Learned estimates of DFT results (not calculations)

ML-r²SCAN with HSE06 band edges predicts that a missing rhenium atom in ReW$_2$Ca$_2$KO$_{12}$ (space group C2/c) (remark: further charges may be stable) has an acceptor ionization energy (0/-) of 2.79 eV. ML-r²SCAN with HSE06 band edges gives tungsten incorporated on the tantalum sublattice in TaLiO$_3$ (space group R3c) (remark: further charges may be stable) an acceptor ionization energy (0/-) of 4.41 eV. ML-r²SCAN with HSE06 band edges gives a missing beryllium atom in Ag$_3$Be$_3$SbAs$_2$S$_{12}$ (space group P-1) (remark: further charges may be stable) an acceptor ionization energy (0/-) of 0.87 eV. ML-DD-RSH-CAM predicts that an oxygen self-interstitial in AgLi$_3$O$_2$ (space group Ibam) (remark: further charges may be stable) has an acceptor ionization energy (0/-) of 2.25 eV. ML-HSE06 gives Au on Si's site in CaSi7N10 (space group Pc) (remark: further charges may be stable) an acceptor ionization energy (0/-) of 1.89 eV. ML-r²SCAN with HSE06 band edges gives Li on Be's site in CdBeSe2 (space group Pna21) (remark: further charges may be stable) an acceptor ionization energy (0/-) of 0.32 eV. ML-r²SCAN with HSE06 band edges gives Cr on As's site in GaAlAs2 (space group R3m) (remark: further charges may be stable) an acceptor ionization energy (0/-) of 0.85 eV. ML-HSE06 gives C on N's site in LaMg2NbN4 (space group Pmn21) (remark: further charges may be stable) an acceptor ionization energy (0/-) of 1.44 eV. ML-r²SCAN with HSE06 band edges gives a missing chlorine atom in NaC$_3$O$_4$Cl$_3$ (space group C2/m) (remark: further charges may be stable) an acceptor ionization energy (0/-) of 2.90 eV. ML-HSE06 predicts that Se vacancy in Y4Zn12Te15Se3 (space group P21/c) (remark: further charges may be stable) has an acceptor ionization energy (0/-) of 1.54 eV. ML-DD-RSH-CAM predicts that a missing oxygen atom in BiBO$_3$ (space group P2$_1$/m) (remark: further charges may be stable) has an acceptor ionization energy (0/-) of 4.33 eV. ML-r²SCAN+rVV10 with HSE06 band edges gives a missing sulfur atom in FeZn$_2$AgS$_4$ (space group I-42m) (remark: further charges may be stable) an acceptor ionization energy (0/-) of 1.78 eV. ML-HSE06 gives an interstitial hydrogen atom in AgCaSb (space group Pnma) (remark: further charges may be stable) an acceptor ionization energy (0/-) of 0.00 eV. ML-r²SCAN with HSE06 band edges gives Li on Ca's site in CaMgGe (space group Pnma) (remark: further charges may be stable) an acceptor ionization energy (0/-) of 0.01 eV. ML-r²SCAN with HSE06 band edges gives germanium incorporated on the phosphorus sublattice in Al$_2$CaP$_2$ (space group P6$_3$/mmc) (remark: further charges may be stable) an acceptor ionization energy (0/-) of 0.04 eV. ML-HSE06 gives iodine incorporated on the selenium sublattice in CaBaSe$_2$ (space group P4/nmm) (remark: further charges may be stable) an acceptor ionization energy (0/-) of 3.13 eV. ML-r²SCAN+rVV10 with HSE06 band edges predicts that a gallium-on-arsenic antisite defect in GaAs (space group F-43m) (remark: further charges may be stable) has an acceptor ionization energy (0/-) of 0.40 eV. ML-HSE06 gives Fe on Hf's site in Ba2HfO4 (space group I4/mmm) (remark: further charges may be stable) an acceptor ionization energy (0/-) of 1.12 eV. ML-HSE06 gives a phosphorus-on-carbon antisite defect in C$_{30}$H$_{34}$P$_2$S$_2$ (space group P1) (remark: further charges may be stable) an acceptor ionization energy (0/-) of 2.61 eV. ML-HSE06 predicts that niobium incorporated on the tungsten sublattice in WLi$_4$O$_5$ (space group P-1) (remark: further charges may be stable) has an acceptor ionization energy (0/-) of 1.11 eV. ML-DD-RSH-CAM predicts that an interstitial hydrogen atom in Ti$_2$Bi$_2$O$_7$ (space group C2/m) (remark: further charges may be stable) has an acceptor ionization energy (0/-) of 4.01 eV. ML-HSE06 predicts that aluminum incorporated on the hafnium sublattice in HfO$_2$ (space group P2$_1$/c) (remark: further charges may be stable) has an acceptor ionization energy (0/-) of 0.87 eV. ML-r²SCAN with HSE06 band edges gives silicon incorporated on the boron sublattice in CaSr$_2$BN$_3$ (space group P4/mmm) (remark: further charges may be stable) an acceptor ionization energy (0/-) of 0.46 eV. ML-r²SCAN with HSE06 band edges gives strontium incorporated on the actinium sublattice in Ac$_2$O$_3$ (space group R-3c) (remark: further charges may be stable) an acceptor ionization energy (0/-) of 0.68 eV. ML-HSE06 predicts that Se vacancy in LaIrSe3 (space group Pnma) (remark: further charges may be stable) has an acceptor ionization energy (0/-) of 0.80 eV. ML-DD-RSH-CAM predicts that silicon incorporated on the boron sublattice in BAs (space group F-43m) (remark: further charges may be stable) has an acceptor ionization energy (0/-) of 1.96 eV. ML-DD-RSH-CAM gives a missing barium atom in GaYBa$_2$O$_5$ (space group P2$_1$/c) (remark: further charges may be stable) an acceptor ionization energy (0/-) of 1.78 eV. ML-HSE06 predicts that boron incorporated on the silicon sublattice in GaCsSiO$_4$ (space group Pna2$_1$) (remark: further charges may be stable) has an acceptor ionization energy (0/-) of 1.86 eV. ML-r²SCAN with HSE06 band edges predicts that tin incorporated on the indium sublattice in Ga$_3$InN$_4$ (space group P3m1) (remark: further charges may be stable) has an acceptor ionization energy (0/-) of 2.29 eV. ML-r²SCAN with HSE06 band edges predicts that a missing oxygen atom in MoZnO$_4$ (space group P2/c) (remark: further charges may be stable) has an acceptor ionization energy (0/-) of 3.29 eV. ML-r²SCAN with HSE06 band edges gives nitrogen incorporated on the oxygen sublattice in Bi$_2$P$_4$O$_{13}$ (space group C2/c) (remark: further charges may be stable) an acceptor ionization energy (0/-) of 1.99 eV. ML-r²SCAN with HSE06 band edges predicts that S on F's site in CaAlSiO4F (space group C2/c) (remark: further charges may be stable) has an acceptor ionization energy (0/-) of 2.87 eV.